Surrogate-model predictions

formula, space group, system, functional, remark, result
zinc blende GaSb, "F-43m, no. 216", "migration of the Hf interstitial, net charge 0", surrogate DFT (r2SCAN), -, migration barrier 1.46 eV
alpha-GaN, -, complex formed by a Ni interstitial and a Zn substitutional on Ga, ML-predicted hybrid DFT (HSE06), -, binding energy Eb for Zn_Ga′ + Ni_i•• -> (Zn_Ga–Ni_i)• (positive = bound) 1.51 eV
Cu2O, "Pn-3m, no. 224", complex formed by a H interstitial and a Ca substitutional on Cu, surrogate hybrid DFT (HSE06), -, binding energy Eb for Ca_Cu• + H_i× -> (Ca_Cu–H_i)• (positive = bound) 0.29 eV
wurtzite AlN, "P63mc, no. 186", "migration of the B interstitial, singly positive", surrogate DFT (r2SCAN), -, migration barrier 1.24 eV
monoclinic HfO2, "P21/c, no. 14", complex formed by a Sr substitutional on Hf and an Al substitutional on Hf, ML-hybrid DFT (HSE06), -, binding energy Eb for Al_Hf′ + Sr_Hf′′ -> (Al_Hf–Sr_Hf)′′′ (positive = bound) 0.22 eV
zinc-blende InP, F-43m, O on P's site next to Ti on In's site, estimated hybrid DFT (HSE06), shallow levels aren't counted, donor level (0/1+) above Ev 0.95 eV
quartz-type GeO2, -, complex formed by a Na substitutional on Ge and a C substitutional on O, surrogate hybrid DFT (HSE06), shallow levels aren't counted, double acceptor level (2-/1-) above Ev 4.39 eV
monoclinic ZrO2, -, complex formed by a H interstitial and a Zn substitutional on Zr, surrogate hybrid DFT (HSE06), -, binding energy Eb for Zn_Zr′′ + H_i• -> (Zn_Zr–H_i)′ (positive = bound) 1.08 eV
h-BN, "P63/mmc, no. 194", complex formed by a Cu interstitial and a Be interstitial, ML-hybrid DFT (HSE06), -, binding energy Eb for Be_i× + Cu_i′ -> (Be_i–Cu_i)′ (positive = bound) 1 eV
BAs, F-43m, "Pt migration by the interstitial mechanism, zinc-blende, charge 0", ML-predicted DFT (r2SCAN), -, migration barrier 1.21 eV
alpha-SnO, -, complex formed by a Mn interstitial and a Hf substitutional on Sn, estimated hybrid DFT (HSE06), shallow levels aren't counted, triple donor level (2+/3+) above Ev 0.13 eV
beta-Si3N4, -, complex formed by a Se substitutional on N and a Hf substitutional on Si, estimated hybrid DFT (HSE06), shallow levels aren't counted, triple acceptor level (3-/2-) above Ev 5.53 eV
rutile TiO2, "P42/mnm, no. 136", complex formed by a Si substitutional on Ti and a Nb substitutional on Ti, ML-predicted hybrid DFT (HSE06), shallow levels aren't counted, donor level (0/1+) above Ev 3.19 eV
LiTaO3, R3c, "Ge migration by the interstitial mechanism, rhombohedral, charge -2", estimated DFT (r2SCAN), -, migration barrier 0.94 eV
ZrHfO4, "Pc, no. 7", "complex formed by the O vacancy and a Mn substitutional on Zr, alloy in an ordered configuration", ML-estimated hybrid DFT (HSE06), -, binding energy Eb for neutral defects (positive = bound) 4.33 eV
zircon-type ZrSiO4, "I41/amd, no. 141", "vacancy-mediated Te diffusion on the O sublattice, net charge 0", ML-estimated DFT (r2SCAN), -, migration barrier 4.21 eV
zinc blende GaAs, "F-43m, no. 216", complex formed by a vanadium interstitial and a Mn substitutional on Ga, ML-estimated hybrid DFT (HSE06), shallow levels aren't counted, acceptor level (1-/0) below Ec 0.04 eV
β-Ga2O3, C2/m, Ge on Ga's site next to interstitial Ga, estimated hybrid DFT (HSE06), -, "binding energy Eb for n-type limit, EF = Ec (positive = bound) 0.22 eV"
c-In2O3, -, complex formed by a Na interstitial and a C substitutional on O, ML-predicted hybrid DFT (HSE06), shallow levels aren't counted, transition level (5+/7+) below Ec 1.51 eV
rock salt MgO, -, complex formed by a K interstitial and a Lu substitutional on Mg, ML-hybrid DFT (HSE06), -, binding energy Eb for Lu_Mg× + K_i• -> (Lu_Mg–K_i)• (positive = bound) 0.09 eV
wurtzite BeO, -, complex formed by a Lu substitutional on Be and a B substitutional on Be, ML-predicted hybrid DFT (HSE06), -, binding energy Eb for neutral defects (positive = bound) 3.68 eV
zinc-blende SiGe, F-43m, "F on Ge's site next to interstitial Cu, an ordered alloy", ML-hybrid DFT (HSE06), -, binding energy Eb for F_Ge′ + Cu_i• -> (F_Ge–Cu_i)× (positive = bound) 1.64 eV
hexagonal La2O3, "P-3m1, no. 164", complex formed by a Na interstitial and a H interstitial, ML-predicted hybrid DFT (HSE06), shallow levels aren't counted, transition level (0/2+) above Ev 3.21 eV
tetragonal TiSrO3, "I4/mcm, no. 140", "migration of the F interstitial, singly negative", ML-estimated DFT (r2SCAN), -, migration barrier 1.05 eV
diamond-cubic Ge, "Fd-3m, no. 227", "migration of the Cr interstitial, doubly positive", ML-predicted hybrid DFT (HSE06), -, migration barrier 0.69 eV
2H-WS2, P63/mmc, interstitial Cu next to interstitial O, ML-predicted hybrid DFT (HSE06), -, binding energy Eb for EF = Ev + Eg/2 (positive = bound) 0.48 eV
α-quartz SiO2, "P3221, no. 154", complex formed by a F substitutional on O and a Cu substitutional on Si, ML-estimated hybrid DFT (HSE06), -, binding energy Eb for Cu_Si× + F_O• -> (Cu_Si–F_O)• (positive = bound) 1.8 eV
ceria (CeO2), -, complex formed by the Ce vacancy and a Na substitutional on Ce, estimated hybrid DFT (HSE06), -, binding energy Eb for Na_Ce′′′ + V_Ce′′′′ -> (Na_Ce–V_Ce)′′′′′′′ (positive = bound) -1.17 eV
bixbyite Y2O3, "Ia-3, no. 206", "migration of the Ni interstitial, singly positive", ML-predicted hybrid DFT (HSE06), -, migration barrier 0.94 eV
rhombohedral AlLaO3, "R-3c, no. 167", complex formed by a P substitutional on Al and a Mg substitutional on La, ML-hybrid DFT (HSE06), -, binding energy Eb for EF = Ev + Eg/2 (positive = bound) 0.53 eV
tetragonal rutile SnO2, -, complex formed by a W substitutional on Sn and a Cl substitutional on O, surrogate hybrid DFT (HSE06), shallow levels aren't counted, triple donor level (2+/3+) above Ev 1.78 eV
zinc blende GaP, "F-43m, no. 216", "migration of the Ge interstitial, net charge +4", ML-DFT (r2SCAN), -, migration barrier 1.87 eV